# Learned estimates of DFT results for materials that may not exist

Crystal & Space group & Case & Theory & E$_{vac}$ − E$_{VBM}$ [eV] \\
\hline
tetragonal Na$_{2}$FeBO$_{4}$(100) slab & I$\bar{4}$ & from the bulk band edges & ML-HSE06 & 6.88 \\
monoclinic K$_{23}$Bi$_{9}$O$_{24}$(111) slab & Cm & from the bulk band edges & ML-HSE06 & 3.37 \\
tetragonal ordered Mg$_{0.9375}$Zn$_{0.0625}$O(001) slab & P4/mmm & from the bulk band edges & ML-r2SCAN & 4.98 \\
triclinic C$_{6}$H$_{11}$Cd$_{2}$Cl$_{5}$N$_{2}$O$_{3}$(100) slab & P$\bar{1}$ & from the bulk band edges & ML-HSE06 & 8.07 \\
monoclinic Ca$_{2}$W$_{2}$Se$_{6}$(110) slab & P2$_{1}$/c & from the bulk band edges & ML-r2SCAN & 4.65 \\
orthorhombic Na$_{2}$GeO$_{3}$(100) slab & Cmc2$_{1}$ & from the bulk band edges & ML-r2SCAN & 5.04 \\
tetragonal Li$_{4}$OBr$_{2}$(100) slab & I4/mmm & from the bulk band edges & ML-HSE06 & 6.50 \\
orthorhombic Ba$_{2}$GdY$_{3}$O$_{8}$(100) slab & Pnma & from the bulk band edges & ML-HSE06 & 4.58 \\